NaGaSnTeSe6 (C2) was studied in ML-DD-RSH-CAM with spin-orbit coupling, where its predicted bandgap energy equals 1.48 eV.
monoclinic Rb3PaTm2Te6 (No. 13) was studied in ML-HSE06 (remark: 4f levels left out), where its predicted bandgap energy equals 0.41 eV.